Estimated by a model fitted to DFT

- P21/c MoO2(010) on P-3m1 Ta2C(0001): ML-r²SCAN+rVV10 separation work 4.1 J/m^2
- cubic Ir2P(110) grown on trigonal Ni2In3(01-11): ML-r²SCAN+rVV10 separation work 2.7 J/m^2
- tetragonal Ti5Te4(100) grown on tetragonal SrMoO4(112): ML-r²SCAN+rVV10 (remark: this method failed a lab check: work of separation) separation work 0.4 J/m^2
- tetragonal BaNb7O9(001) grown on orthorhombic Y3Ge5(001): ML-r²SCAN+rVV10 separation work 1 J/m^2
- orthorhombic AlGaN2(100) [wurtzite (11-20)] grown on tetragonal CaMoO4(001): ML-r²SCAN+rVV10 separation work 2.2 J/m^2
- orthorhombic ScGe(010) grown on tetragonal TaAs(001): ML-r²SCAN+rVV10 separation work 3.3 J/m^2
- trigonal Sb2Te(0001) grown on orthorhombic BiTaO4(010): ML-r²SCAN+rVV10 (remark: this method failed a lab check: work of separation) separation work 0.2 J/m^2
- monoclinic TaAs2(10-1) grown on cubic YAg(111): ML-r²SCAN+rVV10 separation work 2.6 J/m^2
- orthorhombic Cu2ZnSiS4(010) grown on cubic Cs2TeCl6(111): ML-r²SCAN+rVV10 separation work 0.3 J/m^2
- cubic Ta(110) grown on rhombohedral ScCl3(0001): ML-r²SCAN+rVV10 (remark: this method failed a lab check: work of separation) separation work 0.4 J/m^2
- Os(0001) on Pd2Si(0001) (Fe2P structure): ML-r²SCAN+rVV10 (remark: this method has passed no lab check, and failed one on pairs that react) ideal work of separation (W_sep) 3.8 J/m^2
- cubic Cr(100) grown on tetragonal InGaP2(100) [zincblende (110)]: ML-r²SCAN+rVV10 (remark: this method failed a lab check: work of separation) separation work 2.5 J/m^2
- La(111) on C(001) (diamond structure): ML-r²SCAN+rVV10 (remark: this method failed its lab check) ideal work of separation (W_sep) 3.2 J/m^2
- cubic ZnSe(110) grown on orthorhombic Ca3AsN(100): ML-r²SCAN+rVV10 separation work 1 J/m^2
- Pca21 PtGeSe(010) on Pm-3m BaZrO3(100): ML-r²SCAN+rVV10 separation work 0.7 J/m^2
- cubic Rh(100) grown on tetragonal Cu2S(101): ML-r²SCAN+rVV10 (remark: this method failed a lab check: work of separation) separation work 2.8 J/m^2